These calculated values have been blurred a little, so none is exact.

Within the approximate r2SCAN+rVV10 with HSE06 band edges approximation, the valence band offset Ev(PtSe2) − Ev(CaI2) for CaI2 on PtSe2 (remark: this method failed a lab check: barrier for holes) takes the value about 1.41 eV.
Q: What is the approximate r2SCAN+rVV10 with HSE06 band edges valence band offset Ev(SnS) − Ev(Bi2Te2Se) for 1L-Bi2Te2Se/1L-SnS (remark: this method failed a lab check: barrier for holes)? A: about 0.5 eV.
For the valence band offset Ev(WSe2) − Ev(PtSSe) for 1L-PtSSe/1L-WSe2 (remark: this method failed a lab check: barrier for holes), the approximate r2SCAN+rVV10 with HSE06 band edges value is about 0.47 eV.
The approximate r2SCAN+rVV10 with HSE06 band edges prediction for the valence band offset Ev(PtTeSe) − Ev(Mo0.5W0.5Te2) of 1L-Mo0.5W0.5Te2/1L-PtTeSe (remark: this method failed a lab check: barrier for holes) is about -1.0 eV.
Within approximate r2SCAN+rVV10 with HSE06 band edges, the valence band offset Ev(WS2) − Ev(PtSeTe) for PtSeTe on WS2 (remark: this method failed a lab check: barrier for holes) comes to -1.5 eV.
The approximate r2SCAN+rVV10 with HSE06 band edges functional places the valence band offset Ev(PtSeTe) − Ev(ZrS2) for ZrS2 on PtSeTe (remark: unreliable, as it has next to no gap; this method failed a lab check: barrier for holes) at 2.07 eV.
The valence band offset Ev(SnO) − Ev(YOI) obtained with approximate r2SCAN+rVV10 with HSE06 band edges for 1L-YOI/1L-SnO (remark: this method failed a lab check: barrier for holes) is about 1.32 eV.
Entry for 1L-LaOCl/1L-WSTe (remark: this method failed a lab check: barrier for holes): approximate r2SCAN+rVV10 with HSE06 band edges valence band offset Ev(WSTe) − Ev(LaOCl) = 3.23 eV.
With approximate r2SCAN+rVV10 with HSE06 band edges, the valence band offset Ev(PbI2) − Ev(PbFI) for 1L-PbFI/1L-PbI2 (remark: this method failed a lab check: barrier for holes) is -0.11 eV.
The approximate r2SCAN+rVV10 with HSE06 band edges prediction for the valence band offset Ev(MoS2) − Ev(PtS2) of PtS2 on MoS2 (remark: this method failed a lab check: barrier for holes) is about 0.73 eV.
With the approximate r2SCAN+rVV10 with HSE06 band edges functional, the valence band offset Ev(MoSi2N4) − Ev(BiOI) for 1L-BiOI/1L-MoSi2N4 (remark: this method failed a lab check: barrier for holes) works out to about 0.96 eV.
In the approximate r2SCAN+rVV10 with HSE06 band edges description of GaSe on MgPSe3 (remark: this method failed a lab check: barrier for holes), the valence band offset Ev(MgPSe3) − Ev(GaSe) is -0.60 eV.
Within the approximate r2SCAN+rVV10 with HSE06 band edges approximation, the valence band offset Ev(PtTeS) − Ev(SnSe2) for 1L-SnSe2/1L-PtTeS (remark: this method failed a lab check: barrier for holes) takes the value -0.12 eV.
As for 1L-PtTeS/1L-WTeSe (remark: unreliable, as it has next to no gap; this method failed a lab check: barrier for holes), the valence band offset Ev(WTeSe) − Ev(PtTeS) with approximate r2SCAN+rVV10 with HSE06 band edges comes out at 0.53 eV.
In this work, the valence band offset Ev(SnSe) − Ev(InSe) for 1L-InSe/1L-SnSe (remark: this method failed a lab check: barrier for holes) at the approximate r2SCAN+rVV10 with HSE06 band edges level is about 1.99 eV.
